Within ML-r2SCAN meta-GGA, a dilute Mn impurity in Ir (space group Pm-3n, No. 223) is found to have an enthalpy of solution from the pure element of -0.9 eV. the Sr$_{4}$Mg$_{3}$Rh(110) surface (space group Fd-3m, No. 227) was studied in ML-r2SCAN meta-GGA, where its surface energy per unit area equals 0.5 J/m2. YTeAuSe (space group Cm, No. 8) was studied in ML-r²SCAN+rVV10, where its E$_{f}$ equals -1.2 eV atom⁻¹. Within ML-r²SCAN+rVV10, Ba$_{5}$SnBi$_{2}$ (space group Pnma, No. 62) is found to have an electron effective mass of 0.7 m0. Within ML-r2SCAN meta-GGA, the V$_{5}$Ge$_{3}$(211) surface (space group I4/mcm, No. 140) is found to have a vacuum work function of 4.3 eV. Within ML-r2SCAN meta-GGA, amorphous Sb38La27Mg18Al17 oxide (remark: a learned potential made the glass) is found to have an estimated energy gap including band tails of 3.3 eV. Within ML-r2SCAN meta-GGA, clinobarylite (BaBe$_{2}$Si$_{2}$O$_{7}$) (at 300 kelvin) is found to have a lattice thermal conductivity without isotope scattering of 6 W/m·K. the Bi$_{3}$MoO$_{6}$(02-21) surface (space group P321, No. 150) (from the bulk band edges) was studied in ML-r²SCAN+U, where its ionization potential equals 4.2 eV. Within ML-r²SCAN+rVV10, amorphous HfO$_{2}$–Ta$_{2}$O$_{5}$–Al$_{2}$O$_{3}$ (78.8 mol% HfO$_{2}$, 16.4 mol% Ta$_{2}$O$_{5}$, 4.8 mol% Al$_{2}$O$_{3}$) (remark: a learned potential made the glass) is found to have a formation energy relative to the pure elements of -3.5 eV atom⁻¹. Within ML-r²SCAN+rVV10 with HSE06 band edges, Pb(111) on top of LaGaO$_{3}$(120) is found to have an E$_{c}$ − E$_{F}$ at the interface of 2.1 eV. Within ML-r2SCAN meta-GGA, Cs$_{3}$V$_{5}$O$_{14}$ (space group P31m, No. 157) is found to have a G of 19 GPa. MnBr$_{2}$ (2L) was studied in ML-r²SCAN+rVV10 (remark: this method failed a lab check), where its work of separation equals 0.20 J/m2.